Approximate values from a learned model for materials that may not exist (not calculations):

formula, symmetry, case, functional, remark, result
Ag2 Pd3 Sr8, "Cmmm, no. 65", -, ML-r²SCAN, -, formation enthalpy -0.36 eV per atom
Ag5 Co2 F12, "C2/m, no. 12", -, ML-HSE, -, optical permittivity ε_opt 3.46
"WSi2(001)/Ca3AsN(001), lattice match 2", -, -, ML-r²SCAN+rVV10 with HSE06 band edges, this method failed a lab check, φ_Bn 1.45 eV
Ag3 Cs1 Gd2 Te5, "Cmcm, no. 63", "Te vacancy migration, ion charge: -2, path: the easiest", ML-r²SCAN+rVV10 on a learned potential's paths, -, diffusion energy barrier 1.24 eV
Fm-3m Cu(110) on P6/mmm NdGa2(10-11), -, -, ML-r²SCAN+rVV10, this method failed a lab check, W_sep 2.62 J/m^2
B2 Ba2 Mg1 O6, "R-3m, no. 166", C-on-B substitution, ML-HSE, further charges may be stable, trap level E_t − E_v (+1/0) 3.66 eV
"Sr0.5Pb0.5HfO3/SrHf0.5Sn0.5O3, strained to KTaO3 (001)", -, -, an ML model of a dielectric-dependent hybrid+SOC, this method failed a lab check, CBO (second layer relative to the first layer) 1.63 eV
As1 In1 O3, "R-3, no. 148", -, ML-r²SCAN and r²SCAN+rVV10, -, ε(0) 8.0
Ag4 Ge9, "I4/m, no. 87", -, ML-r²SCAN, -, bulk modulus B_0 70 GPa
amorphous Hf0.8Sc0.2O1.38N0.35 on 4H-SiC, -, -, ML-r²SCAN with hybrid band edges, a learned potential made the glass; this method failed a lab check, "conduction band offset (CBO, the insulator minus the semiconductor) 0.33 eV"
Pd(001)/SiC(110) (zinc blende type) interface, -, -, ML-r²SCAN+rVV10, this method failed a lab check, W_sep 3.78 J/m^2
"GaSb/AlN, strained to GaN (0001)", -, -, ML-HSE06+SOC, this method failed a lab check, VBO (first layer relative to the second layer) 2.54 eV